At the ML-r2SCAN meta-GGA level, amorphous Sb83Y17 oxide (remark: a learned potential made the glass) shows an energy of formation (E_form) of -2.04 eV/atom. According to ML-r2SCAN+rVV10, amorphous Al–Y–B–O–N (21.7 at.% Al, 13.9 at.% Y, 5.3 at.% B, 54.3 at.% O and 4.7 at.% N) (remark: a learned potential made the glass) has an elastic modulus (E) of 118 GPa. At the ML-HSE06+SOC level, the interface of CdSe0.8125Te0.1875 with magnesium telluride on a (001) CdSe0.8125Te0.1875 substrate (remark: this method failed a lab check) shows a valence band offset ΔEv (positive if lower in the second layer) of 0.06 eV. At the ML-r2SCAN meta-GGA level, a neutral missing Si atom (v_Si) in orthorhombic Y7SiS5 (Cmcm, No. 63) (Si-rich growth conditions) shows a ΔEf of 2.84 eV. According to ML-r2SCAN meta-GGA, Zr and Rh on each other's sites in Zr2RhGa3 (Cm) (charge: 0) has a total energy change on exchanging the positions of two nearby atoms of 1.62 eV. According to ML-r2SCAN meta-GGA, orthorhombic Cs2K2MgIn2As4 (Pmn2_1, No. 31) has a G of 12.4 GPa. According to ML-r2SCAN meta-GGA, a dilute Mn dopant in cubic chromium metal (Im-3m, No. 229) has a solution energy relative to the elemental solute of 0.26 eV. At the ML-r2SCAN meta-GGA level, a dilute Ru dopant in gold shows a solution energy relative to the elemental solute of 1.41 eV. At the ML-r2SCAN meta-GGA level, monoclinic Ba15Mg11Cl6F46 (P2_1/c, No. 14) shows an effective mass of holes of 14.0 m₀. At the ML-HSE06 hybrid DFT level, amorphous GaSbS (atomic ratio Ga:Sb:S = 21:14:65) (remark: a learned potential made the glass) shows a predicted electronic gap not counting tail states of 2.32 eV. At the ML-r2SCAN+rVV10 level, the interchange of one Fe atom and one Al atom in trigonal FeAl2Se4 (P-3m1, No. 164) (charge: 0) shows a total energy change on exchanging the positions of two nearby atoms of 0.57 eV. At the ML-r2SCAN+rVV10 level, Ta4AlAsC2S4 (P-1) shows an enthalpy of formation of -0.95 eV/atom.